# Properties predicted by machine learning for materials that may not exist (not first-principles results)

compound & space group & method & formation energy [eV atom⁻¹] \\
\hline
Ga$_2$Ni$_3$Sr & No. 191 & ML-r2SCAN & -0.39 \\
CaO$_6$W$_2$ & No. 136 & ML-r2SCAN & -2.51 \\
Ge$_5$Mg$_3$Sr$_9$Zn$_{15}$ & No. 113 & ML-r2SCAN & -0.36 \\
Al2BiP & I-42d & ML-HSE06 & -0.31 \\